## rhombohedral Ta<sub>2</sub>CoAl<sub>3</sub> [R-3m]
ML-r2SCAN results
magnetisation: 0.011 T

## tetragonal Am<sub>6</sub>UCr<sub>4</sub>Cu<sub>4</sub>O<sub>22</sub> [P4/mmm]
ML-r2SCAN results
magnetisation: 0.852 T

## orthorhombic CuCoCr<sub>2</sub>Se<sub>6</sub> [Pmm2]
ML-r²SCAN+rVV10 results
magnetisation: 0.285 T

## tetragonal VInNi<sub>6</sub> [P4/mmm]
ML-r2SCAN results
magnetisation: 0.018 T